Surrogate-model predictions

Formula  Method  Remark  Work of separation [J/m²]
hexagonal AuSn(0001) deposited on orthorhombic Pd3S(001)  estimated r²SCAN+rVV10  -  2.44
P-62m Pd2Ge(10-10) on P63mc CdSe(10-10)  estimated r²SCAN+rVV10  this method failed a lab check: work of separation  1.21
La(111)–B-ended aluminium diboride-structured ScB2(11−21) interface  estimated r²SCAN+rVV10  this method has passed no lab check, and failed one on pairs that react  3.59
B2 ErMg(111) deposited on cubic Fe(111)  estimated r²SCAN+rVV10  -  3.24